According to ML-r²SCAN+U shifted to the HSE06 gap, Br₁₀Ca₃Cl₅Ta₃ (P1, #1) has a refractive index at 589 nm of 2.10.
According to ML-r²SCAN shifted to the HSE06 gap, calcite-type chromium borate has a refractive index at 589 nm of 2.01.
According to ML-r²SCAN+rVV10 shifted to the HSE06 gap, Sr6Se2S3O (Immm) has a refractive index at 589 nm of 2.16.
At the ML-r²SCAN+rVV10 shifted to the HSE06 gap level, ordered GaAs₀.₈P₀.₂ (Pmma, #51) shows a refractive index at 589 nm of 3.77.